# Predictions of a model fitted to DFT for possibly hypothetical materials (not simulated directly)

With ML-r2SCAN+rVV10, we obtain for rhombohedral In3PTe4Y8 (R-3m) a bare intraband plasma frequency ħω_p of 2.15 eV.
With ML-DFT-r2SCAN, we obtain for hexagonal BGaNb (P-62m) a bare intraband plasma frequency ħω_p of 3.71 eV.